# Approximate values from a learned model for materials that may not exist (not calculations)

Ca<sub>2</sub>LaAl<sub>9</sub> [R-3m]
functional: ML-r2SCAN
hyperbolic bandwidth: 0.000 eV

BaNi<sub>2</sub>(PO<sub>4</sub>)<sub>2</sub> [P-3]
functional: ML-r2SCAN+U and HSE06
electronic polarizability α<sub>e</sub>: 16.1 Å³ per formula unit